Q: What does ML-HSE06 + SOC give for the junction between CdSSe (Se fraction 0.9375) and MgSe, strained to In0.875Al0.125As (001) (remark: this method failed a lab check)?
A: The conduction band offset of MgSe with respect to CdS0.0625Se0.9375 is 1.3 eV.

Q: What does ML-HSE06 + SOC give for the junction between ZnCdSe (Zn fraction 0.5) and InAlAs (In fraction 0.4375), strained to InP (001) (remark: this method failed a lab check)?
A: The conduction band offset of In0.4375Al0.5625As with respect to Zn0.5Cd0.5Se is 0.4 eV.

Task: estimate the ML-HSE06 + SOC result for the junction between In0.375Al0.5Ga0.125N and In0.1875Al0.4375Ga0.375N, strained to GaN (0001) (remark: this method failed a lab check).
Answer: conduction band offset of In0.1875Al0.4375Ga0.375N with respect to In0.375Al0.5Ga0.125N 0.5 eV

Task: estimate the ML-HSE06 + SOC result for the junction between InGaP (In fraction 0.3125) and Ge, strained to In0.0625Al0.9375As0.5P0.5 (001) (remark: this method failed a lab check).
Answer: conduction band offset of Ge with respect to In0.3125Ga0.6875P -0.2 eV

Q: What does ML-HSE06 + SOC give for the junction between AlGaAs (Al fraction 0.5) and AlAsP (P fraction 0.8125), strained to GaAs (001) (remark: this method failed a lab check)?
A: The conduction band offset of AlAs0.1875P0.8125 with respect to Al0.5Ga0.5As is -0.6 eV.

Task: estimate the ML-HSE06 + SOC result for the junction between In0.0625Ga0.9375As0.125P0.875 and InAlP (In fraction 0.1875), strained to GaP (110) (remark: this method failed a lab check).
Answer: conduction band offset of In0.1875Al0.8125P with respect to In0.0625Ga0.9375As0.125P0.875 -0.5 eV

Q: What does ML-HSE06 + SOC give for the junction between In0.8125Ga0.1875As0.5625P0.4375 and AlGaAs (Al fraction 0.875), strained to InP (001) (remark: this method failed a lab check)?
A: The conduction band offset of Al0.875Ga0.125As with respect to In0.8125Ga0.1875As0.5625P0.4375 is 0.6 eV.

Task: estimate the ML-HSE06 + SOC result for the junction between SiGe (Ge fraction 0.0625) and CdS, strained to GaAs (110) (remark: this method failed a lab check).
Answer: conduction band offset of CdS with respect to Si0.9375Ge0.0625 -0.3 eV